Surrogate-model predictions

Calculations on a film of Pd7Se2(001) [P21/c] on ScPt(110) [Pm-3m] with surrogate r2SCAN+rVV10 yield a work of separation of 2.96 J/m2.

With surrogate r2SCAN+rVV10, we obtain for Cmcm CaPtO3(010) on Fm-3m HfO2(110) a work of separation of 1.4 J/m2.

Calculations on a film of HfIr3(100) [Pm-3m] on CuS2(100) [Pa-3] with surrogate r2SCAN+rVV10 yield a work of separation of 3.58 J/m2.

With surrogate r2SCAN+rVV10, we obtain for a film of NbSi2(10-10) [P6222] on Nb2B3(010) [Cmcm] a work of separation of 4.02 J/m2.

With surrogate r2SCAN+rVV10, we obtain for Fm-3m Au(110) on Pm-3m KZnF3(100) (remark: this method failed a lab check: work of separation) a work of separation of 0.71 J/m2.

Calculations on a film of V3Ge(111) [Pm-3n] on Ge(111) [Fd-3m] with surrogate r2SCAN+rVV10 (remark: this method failed a lab check: work of separation) yield a work of separation of 3.54 J/m2.

With surrogate r2SCAN+rVV10, we obtain for a film of CaAgAs(10-10) [P-62m] on K2PtS2(011) [Immm] a work of separation of 0.66 J/m2.

With surrogate r2SCAN+rVV10, we obtain for a film of Ga2Te5(100) [I4/m] on RbLuSe2(0001) [R-3m] a work of separation of 0.34 J/m2.